## monoclinic RhPd6Ag (C2/m, monoclinic)
ML-r2SCAN results
predicted band gap: 0.0 eV

## P4/mbm Nb3Si2(100) on R-3m TlBiS2(0001)
ML-r2SCAN+rVV10 results
remark: this method failed a lab check
work of separation: 2.0 J/m²

## CaCd on amorphous SiO2
ML-r2SCAN results
remark: a learned potential made the glass
unrelaxed work of separation: 2.2 J/m²

## tetragonal Ag3RuH7 (P4_2/mnm, tetragonal)
ML-r2SCAN results
static dielectric constant: 15

## monoclinic Ra7LaTa4Re2Ca2O24 (C2, monoclinic)
ML-r2SCAN results
formation energy: -3.0 eV per atom

## a-Nb-La-O (cation ratio Nb:La = 64:36)
ML-r2SCAN with HSE06's shift results
remark: a learned potential made the glass; this method failed a lab check
predicted Tauc gap: 4.5 eV

## triclinic Bi3Ti16O32 (P1, triclinic)
ML-r2SCAN+U results
bulk modulus: 102 GPa

## monoclinic Li2Tl2HfSe4 (C2/m, monoclinic)
ML-r2SCAN+rVV10 results
mean electron effective mass: 0.5 electron masses

## tetragonal MnAu (I4/mmm, tetragonal)
ML-r2SCAN results
formation energy: -0.3 eV per atom

## CaCu3NiGe2S3 (C2/m)
ML-HSE06 results
predicted band gap: 0.0 eV

## monoclinic TlBiCuBr6 (C2, monoclinic)
ML-r2SCAN+rVV10 results
formation energy: -0.7 eV per atom

## cubic TiN(100) deposited on monoclinic YTaO4(11-1), coincidence cell 2
ML-r2SCAN+rVV10 with HSE06 band edges results
remark: this method failed a lab check
electron barrier: 0.9 eV

## a-Al-Si-La-O (cation ratio Al:Si:La = 64:33:3)
an ML model of a learned potential results
density: 2.8 g/cm³

## a-Ge3Si2Se5
ML-r2SCAN+D3 results
remark: a learned potential made the glass
formation energy: -0.2 eV/atom

## Rb3Sc3HfS8 (R-3m)
ML-r2SCAN+rVV10 results
formation energy: -2.0 eV per atom

## a-Si-Y-O (cation ratio Si:Y = 66:34)
ML-r2SCAN+rVV10 results
remark: a learned potential made the glass
Young's modulus: 81 GPa

## Sb2O3 (P21/c)
ML-r2SCAN+rVV10, quasi-harmonic to first order results
mean linear thermal expansion at 300 K by r2SCAN: 12 10⁻⁶/K

## Rb3TlF4 (Pm-3m), at 300 K
ML-r2SCAN results
isotopically pure lattice thermal conductivity: 1.2 W/(m K)

## orthorhombic LaLu16Al7O36 (Cmm2, orthorhombic), Mg_Lu, Δμ at the growth limit of lowest defect ΔH_f
ML-r2SCAN with HSE06 band edges results
remark: further charges may be stable
formation energy with Fermi level in mid gap: -0.2 eV

## (1 1 1) tetragonal Sc8Ti6CrN13 surface (P4/nmm, tetragonal)
ML-r2SCAN results
work function: 2.8 eV

## a-Hf-Mg-Zr-Ti-O (cation ratio Hf:Mg:Zr:Ti = 36:26:24:14)
ML-r2SCAN+rVV10 results
remark: a learned potential made the glass
formation energy: -3.5 eV/atom

## Sr2YBiP2Se7 (Cmc21)
ML-HSE06 results
predicted band gap: 1.4 eV

## SrHf2O5 (P21/c), temperature: 300
ML-r2SCAN results
mean lattice thermal conductivity with one isotope of each element at 300 K by the Boltzmann equation in r2SCAN: 4 W/(m K)

## hexagonal BaGe3ScBO7 (P6_3mc, hexagonal)
ML-r2SCAN results
hole mass: 2.2 m_e